hexagonal zirconium (Zr) (space group P6<sub>3</sub>/mmc), single magnesium impurity atom by ML-DFT-r2SCAN → solution energy relative to the elemental solute 0.23 eV
cubic Sc<sub>2</sub>HgS<sub>4</sub> (space group Fd-3m) by ML-DFT-r2SCAN → electron band mass 0.185 m_e
interface of β-Al<sub>0.5</sub>In<sub>0.25</sub>Ga<sub>1.25</sub>O<sub>3</sub> with β-AlIn<sub>x</sub>Ga<sub>1−x</sub>O<sub>3</sub> (x = 0.5), (001) orientation, at the in-plane lattice constant of β-Al<sub>0.5</sub>Ga<sub>1.5</sub>O<sub>3</sub> by an ML model of a dielectric-dependent hybrid + SOC (remark: this method failed a lab check) → valence-band edge of β-Al<sub>0.5</sub>In<sub>0.25</sub>Ga<sub>1.25</sub>O<sub>3</sub> above that of β-AlIn<sub>0.5</sub>Ga<sub>0.5</sub>O<sub>3</sub> 0.00 eV
monoclinic Bi<sub>2</sub>NiZr<sub>2</sub>SrN (space group P2<sub>1</sub>/m) by ML-DFT-r2SCAN → plasma frequency 2.51 eV
rhombohedral TiSbS<sub>2</sub> (space group R-3m), (0001) surface plane by ML-RPBE → DFT-RPBE adsorption energy E<sub>ads</sub> of H 0.30 eV
amorphous Ga41Sb12As6Te41 by ML-r2SCAN+D3 (remark: a learned potential made the glass) → estimated gap without tail states 1.31 eV
monoclinic Be<sub>2</sub>MgTeO<sub>6</sub> (space group C2/c), V<sub>Mg</sub> migration, ion charge: 2, path: the easiest by ML-r2SCAN on a learned potential's paths → diffusion energy barrier 1.96 eV
tetragonal barium indium niobate (Ba<sub>2</sub>InNbO<sub>6</sub>) (space group I4/m) by ML-DFT-HSE06 → estimated bandgap 5.28 eV
cubic disodium selenide (Na<sub>2</sub>Se) (space group Fm-3m), F on the Se site, under the most favorable growth conditions for the defect by ML-r2SCAN+rVV10 with HSE06 band edges (remark: further charges may be stable) → defect formation enthalpy with the Fermi energy at midgap 0.33 eV
hexagonal elemental antimony (Sb) (space group P6<sub>3</sub>/mmc), single palladium impurity atom by ML-DFT-r2SCAN → solution energy relative to the elemental solute 0.08 eV
chalcopyrite AgGaTe<sub>2</sub> (101) on a tetragonal Ba<sub>2</sub>ZnN<sub>2</sub> (001) substrate by ML-r2SCAN+rVV10 with HSE06 band edges → valence-band edge of AgGaTe<sub>2</sub> above that of Ba<sub>2</sub>ZnN<sub>2</sub> -0.68 eV
Cu8Pd (space group I4/mmm) by ML-DFT-r2SCAN → shear modulus μ 57 GPa
monoclinic CaXe<sub>3</sub>F<sub>18</sub>P<sub>2</sub> (space group C2/m) by ML-r2SCAN+rVV10 → electron band mass 3.0 m_e
cubic FeLiK<sub>2</sub>F<sub>6</sub> (space group Fm-3m) by ML-r2SCAN+U → incompressibility 53 GPa
Cs4NpPaSn2Te8 (space group P2/m) by ML-r2SCAN+rVV10 → shear modulus μ 13.4 GPa
Co<sub>76</sub>P<sub>21</sub>Ta<sub>3</sub> glass by ML-DFT-r2SCAN (remark: a learned potential made the glass) → density 8.54 g/cm3